Neural-network predictions for possibly hypothetical materials:

ML-r2SCAN with HSE06 band edges gives F vacancy in Na3InF6 (P21/c) (remark: further charges may be stable) a (0/−1) charge transition level above the VBM of 6.12 eV.
ML-r2SCAN+rVV10 with HSE06 band edges predicts that hexagonal gallium nitride (0001)B contacted by orthorhombic titanium digermanide (111), lattice match 3 (remark: this method failed a lab check) has a φBn of 0.87 eV.
ML-r2SCAN+rVV10 with HSE06 band edges gives In_Ag in monoclinic AgInTeS (Cc) (remark: further charges may be stable) a (+1/0) charge transition level above the VBM of 1.08 eV.
ML-r2SCAN+rVV10 predicts that the Nb2PtSe6 bilayer (remark: this method failed a lab check) has a W_sep of 0.354 J m-2.
ML-r2SCAN+rVV10 gives amorphous silicon-arsenic-tellurium (31 at.% Si, 24 at.% As and 45 at.% Te) (remark: a learned potential made the glass) a density ρ of 4.41 g/cm3.
ML-DFT-r2SCAN predicts that Ta2Nb5Mo (I4/mmm) has an estimated Eg of 0.00 eV.
ML-r2SCAN+rVV10 gives the (001) facet of orthorhombic LaAg2AlS4 (I222) an IP of 5.53 eV.
ML-DFT-r2SCAN gives Sr2Au4ZnIn3 (P-4m2) an estimated Eg of 0.00 eV.
ML-DFT-r2SCAN gives neutral V_O in orthorhombic Sr2Al2O5 (Ima2) (in the oxygen-rich limit) a defect formation enthalpy ΔHf of 6.19 eV.
ML-DFT-HSE06 gives monoclinic CaMn2(PO4)3 (P2_1/c) an estimated Eg of 2.04 eV.
ML-DFT-r2SCAN gives MgGa2SnAs4 (I-42m) (remark: without LO-TO splitting) a highest-frequency Γ mode without LO–TO splitting of 306 cm-1.
ML-DFT-r2SCAN predicts that ThPI (R-3m) has a formation energy per atom of -1.60 eV/atom.